ML-DFT-r2SCAN gives C₂₅Mg₂ (space group P4̄n2) (remark: without LO-TO splitting) a highest optical phonon frequency at Γ of 1530 1/cm. ML-r²SCAN+U+rVV10 predicts that BrF₅V₂ (space group Fm3̄m) (remark: without LO-TO splitting) has a highest optical phonon frequency at Γ of 599 1/cm. ML-DFT-r2SCAN gives CdIO₂Sb (space group P2₁/m) (remark: without LO-TO splitting) a highest optical phonon frequency at Γ of 580 1/cm. ML-r²SCAN+U gives Ba₃NaNbO₆ (space group R3̄c) (remark: without LO-TO splitting) a highest optical phonon frequency at Γ of 667 1/cm.